Surrogate-model predictions

beta-Ga₂O₃ [C2/m], iron–iron complex (Feᵢ–Fe(Ga))
functional: ML-estimated HSE06
pair binding energy ((Fe(Ga)–Feᵢ)⁰ from Fe(Ga)⁻¹ + Feᵢ⁺¹, isolated defects minus complex): 0.81 eV

beta-Si₃N₄, gallium–boron complex (Ga(Si)–B(Si))
functional: ML-predicted HSE06
pair binding energy (neutral defects, isolated defects minus complex): 0.66 eV

sphalerite ZnSe, fluorine–vacancy complex (Fᵢ–V(Zn))
functional: ML-HSE06
remark: shallow levels aren't counted
(-2/-3) CTL above the VBM: 1.63 eV

wurtzite GaN [P63mc], Y on Ga's site next to interstitial Na
functional: ML-estimated HSE06
pair binding energy ((Y(Ga)–Naᵢ)⁺¹ from Y(Ga)⁰ + Naᵢ⁺¹, isolated defects minus complex): 0.12 eV

B1 MgO, magnesium–potassium complex (Mgᵢ–K(Mg))
functional: ML-estimated HSE06
pair binding energy ((K(Mg)–Mgᵢ)⁻¹ from K(Mg)⁻¹ + Mgᵢ⁰, isolated defects minus complex): 0.44 eV

3C-SiC, vacancy-mediated vanadium diffusion on the silicon sublattice, q=+2
functional: estimated HSE06
migration barrier: 6.26 eV

c-Si, chromium–arsenic complex (Crᵢ–As(Si))
functional: surrogate HSE06
remark: shallow levels aren't counted
(+2/+1) CTL above the VBM: 0.61 eV

ferroelectric orthorhombic HfO₂, oxygen–phosphorus complex (Oᵢ–P(O))
functional: estimated HSE06
remark: shallow levels aren't counted
(+3/+1) CTL above the VBM: 2.89 eV